# Learned estimates of DFT results for materials that may not exist (not first-principles results)

With ML-DFT (r2SCAN), we obtain for Zr4Si2O (I4/mmm) an interband part of Im ε(ω) at a photon energy of 2 eV of 17.8.

With ML-DFT (r2SCAN), we obtain for yttrium zinc tantalum silicide (Y3ZnTa3Si2) (P-62m) an interband part of Im ε(ω) at a photon energy of 2 eV of 19.2.

Calculations on Pd8SP2 (C2/m) with ML-DFT (r2SCAN) yield an interband part of Im ε(ω) at a photon energy of 2 eV of 16.3.

With ML-DFT (r2SCAN), we obtain for Fe2Ni2PdPt2 (C2/m) an interband part of Im ε(ω) at a photon energy of 2 eV of 27.6.

Calculations on the Bi-Zn-Fe compound Bi12Zn3Fe (Pmmm) with ML-DFT (r2SCAN) yield an interband part of Im ε(ω) at a photon energy of 2 eV of 27.0.

Calculations on the Ca-Pd-Al compound Ca2Pd5Al5 (Pmmm) with ML-DFT (r2SCAN) yield an interband part of Im ε(ω) at a photon energy of 2 eV of 7.6.

Calculations on praseodymium holmium nickel carbide (PrHo2Ni9C3) (Pc) with ML-DFT (r2SCAN) yield an interband part of Im ε(ω) at a photon energy of 2 eV of 18.2.

With ML-DFT (r2SCAN), we obtain for the Pt-Ir-Bi compound Pt5IrBi (P4/mmm) an interband part of Im ε(ω) at a photon energy of 2 eV of 27.0.

With ML-DFT (r2SCAN), we obtain for PdPt2In2 (C2/c) an interband part of Im ε(ω) at a photon energy of 2 eV of 15.6.

With ML-DFT (r2SCAN), we obtain for the Ta-Cr-Re compound Ta5CrRe6 (Cmmm) an interband part of Im ε(ω) at a photon energy of 2 eV of 27.9.

With ML-DFT (r2SCAN), we obtain for the Y-Pd-Cu compound Y2PdCu (P4/mmm) an interband part of Im ε(ω) at a photon energy of 2 eV of 7.3.

Calculations on LaYPAl (F-43m) with ML-DFT (r2SCAN) yield an interband part of Im ε(ω) at a photon energy of 2 eV of 12.8.

With ML-DFT (r2SCAN), we obtain for Zr9Ag3HC2 (P4/mmm) an interband part of Im ε(ω) at a photon energy of 2 eV of 19.0.

With ML-DFT (r2SCAN), we obtain for the Sc-Ir-Ga compound Sc2IrGa3 (P63/mmc) an interband part of Im ε(ω) at a photon energy of 2 eV of 22.9.

Calculations on the Zr-Ti-Al compound Zr4TiAl3 (P4/mbm) with ML-DFT (r2SCAN) yield an interband part of Im ε(ω) at a photon energy of 2 eV of 20.6.

Calculations on Sr2Rh3CuAs4 (P-4m2) with ML-DFT (r2SCAN) yield an interband part of Im ε(ω) at a photon energy of 2 eV of 7.8.